compound, theory, remark, energy of formation [eV atom⁻¹]
"amorphous zirconium-iron-nitrogen-hydrogen (43 at.% Zr, 34 at.% Fe, 10 at.% N and 13 at.% H, mass density 2.501 g cm⁻³)", ML-r²SCAN+rVV10, a learned potential made the glass, -0.2
amorphous Fe60Ta18Nb8Ti14, ML-DFT-r2SCAN, a learned potential made the glass, 0.1
amorphous Si59Zr41 oxynitride with 23% N, ML-r²SCAN+rVV10, a learned potential made the glass, -2.7
a-W19.4Zr7.5O73.1, ML-r²SCAN+rVV10, a learned potential made the glass, -2.6
a-Si13.7La10.5Ti9.1Zr1.8O64.9, ML-r²SCAN+rVV10, a learned potential made the glass, -3.4
a-Zn23.8Ge11.1W4.8O60.3, ML-r²SCAN+rVV10, a learned potential made the glass, -1.8
amorphous Si87N10O3 at 2.220 g/cm³, ML-r²SCAN+rVV10, a learned potential made the glass, 0.0
"amorphous tungsten-hydrogen (86 at.% W and 14 at.% H, mass density 2.023 g cm⁻³)", ML-r²SCAN+rVV10, a learned potential made the glass, 0.5
"amorphous hafnium-nickel-tellurium (41 at.% Hf, 14 at.% Ni and 45 at.% Te)", ML-DFT-r2SCAN, a learned potential made the glass, -0.6
a-Zn22.7Al13.8In8O55.5, ML-r²SCAN+rVV10, a learned potential made the glass, -2.2
amorphous Si52Al27La14Zn7 oxide, ML-r²SCAN+rVV10, a learned potential made the glass, -3.1
a-Ca27.3Si10.4La5.6O56.6, ML-r²SCAN+rVV10, a learned potential made the glass, -3.3
amorphous Si63Hf24Al13 oxynitride with 50% N, ML-r²SCAN+rVV10, a learned potential made the glass, -2.1
a-Pb25.5Bi17.8Sr2.3O54.4, ML-r²SCAN+rVV10, a learned potential made the glass, -1.3
"amorphous gallium-germanium-tellurium (15 at.% Ga, 21 at.% Ge and 64 at.% Te)", ML-r²SCAN+rVV10, a learned potential made the glass, -0.1
a-In14Hf10.8Sn8W2.1O65, ML-r²SCAN+rVV10, a learned potential made the glass, -2.4
a-Ta21.1Nb5.2Si2.6O71.1, ML-r²SCAN+rVV10, a learned potential made the glass, -3.0
a-Si17.2Hf11.6Sr11.2O42.6N17.4, ML-r²SCAN+rVV10, a learned potential made the glass, -2.7
amorphous Fe55P29Si16, ML-DFT-r2SCAN, a learned potential made the glass, -0.1
"amorphous arsenic-antimony-selenium (32 at.% As, 31 at.% Sb and 37 at.% Se)", ML-r²SCAN+rVV10, a learned potential made the glass, 0.0
a-Si38Al4.2O8.7N49.1, ML-r²SCAN+rVV10, a learned potential made the glass, -1.3
a-P16.1In10.1B7.4O66.4, ML-r²SCAN+rVV10, a learned potential made the glass, -2.3
"amorphous germanium-selenium-sulfur (25 at.% Ge, 12 at.% Se and 63 at.% S)", ML-r²SCAN+rVV10, a learned potential made the glass, -0.2
a-Zn27.1Si12.3Hf3O57.6, ML-r²SCAN+rVV10, a learned potential made the glass, -2.3
"amorphous cobalt-germanium-tellurium (50 at.% Co, 17 at.% Ge and 33 at.% Te)", ML-r²SCAN+rVV10, a learned potential made the glass, 0.0
amorphous Sb35Te23Se42, ML-r²SCAN+rVV10, a learned potential made the glass, -0.1
a-Si23.6Zr7.4Al1.7Sc1O66.2, ML-r²SCAN+rVV10, a learned potential made the glass, -3.1
a-Al29.3Ta6Sc2.3O62.4, ML-r²SCAN+rVV10, a learned potential made the glass, -3.2
a-IGO (Ga:In = 61:39), ML-r²SCAN+rVV10, a learned potential made the glass, -1.9
a-Ti18.4Si12.2Mg4.2O65.3, ML-r²SCAN+rVV10, a learned potential made the glass, -3.1
a-Hf25.8Zr6.5Si4O45.9N17.8, ML-r²SCAN+rVV10, a learned potential made the glass, -3.0
amorphous W22Ni46Te17Ti15, ML-DFT-r2SCAN, a learned potential made the glass, 0.0